Within ML-r2SCAN with HSE06 band edges, AlGaAs2(001) contacted by Ti2In5 (remark: this method failed a lab check) is found to have an electron barrier of 0.8 eV. Within ML-HSE06+D3, CuZnAuSiTe4 (space group I-4, no. 82) is found to have a predicted band gap of 0.9 eV. Within ML-r²SCAN, LaBi3V4O16 (space group C222, no. 21) is found to have a mean electron mass of 2.3 electron masses. Co2SnO4 (space group Fd-3m, no. 227) was studied in ML-r2SCAN+U, where its mean electron mass equals 0.3 electron masses. Within ML-r²SCAN, the (211) surface of Al5Pd4Ge10 (space group P4/mbm) is found to have a surface energy of 0.8 J/m². The (0001) facet of SrC2S2O6F6 (space group R-3, no. 148) was studied in ML-r2SCAN+rVV10, where its ionization potential equals 8.1 eV. Within ML-r²SCAN, the (1 3 1) facet of V3CoB3 (space group Cmcm, no. 63) is found to have a surface energy of 3.4 J/m². Within ML-r²SCAN, the (0001) facet of ZrPd3Cu2 (space group P-3m1, no. 164) is found to have a surface energy of 1.5 J/m². Within ML-GGA-PBEsol, V2In2C (space group P-3m1, no. 164) is found to have a predicted band gap of 0.0 eV. Au8ZnAl2 (space group P-1, no. 2) was studied in ML-r²SCAN, where its predicted band gap equals 0.0 eV. amorphous germanium-arsenic-tellurium-sulfur (22 at.% Ge, 29 at.% As, 29 at.% Te and 20 at.% S) was studied in ML-r2SCAN+rVV10 (remark: a learned potential made the glass), where its density equals 4.6 g/cm³. Sr2LaUO6 (space group P21/c, no. 14) was studied in ML-r2SCAN+U (remark: without LO-TO splitting), where its top optical phonon equals 673 cm⁻¹.